Predictions of a model fitted to DFT for possibly hypothetical materials.

crystal  symmetry  theory  long-wavelength refractive index
KNiAlH6  Imma  ML-r2SCAN shifted to the HSE06 gap  2.09
Co1 O4 Sc1 Sr1  Cmc2_1, orthorhombic  ML-r2SCAN shifted to the HSE06 gap  2.11